Surrogate-model predictions

compound & functional & remark & work of separation [J m-2] \\
\hline
TaO$_2$ (110)/BiF$_3$ (100) stack & ML-predicted r2SCAN+rVV10 & this method failed a lab check: work of separation & 1.54 \\
Cu (111)/orthorhombic perovskite-structured LaScO$_3$ (001) & ML-predicted r2SCAN+rVV10 & this method failed a lab check: a work of adhesion's change between two substrates & 1.21 \\
Ni$_3$Sn$_4$ (001)/LaGa$_2$ (10$\bar{1}$2) stack & ML-predicted r2SCAN+rVV10 & - & 1.95 \\
Fm-3m Na2S(111) on Fm-3m Li2S(110) & ML-predicted r2SCAN+rVV10 & - & 0.44 \\
K$_2$HgO$_2$ (001)/HgCdTe$_2$ (100) [zincblende (110)] stack & ML-predicted r2SCAN+rVV10 & - & 0.25 \\
Ca (001)/Mo-terminated cubic perovskite-structured SrMoO$_3$ (001) & ML-predicted r2SCAN+rVV10 & this method has passed no lab check, and failed one on pairs that react & 1.76 \\
Ima2 Sr2In2O5(100) on Fd-3m MgRh2O4(100) & ML-predicted r2SCAN+rVV10 & - & 3.17 \\
Cmcm CrB(021) on R-3m KLaO2(0001) & ML-predicted r2SCAN+rVV10 & this method failed a lab check: work of separation & 0.68 \\